According to ML-r²SCAN, a (001)-oriented monoclinic NbInFe6PtN3 surface [C2] has a surface energy per unit area of 1.36 J m-2.